Surrogate-model predictions

Rh(111)/CeO2(111) by ML-estimated r2SCAN+rVV10 (remark: this method failed a lab check: a work of adhesion's change between two substrates) => work of separation 1.7 J/m²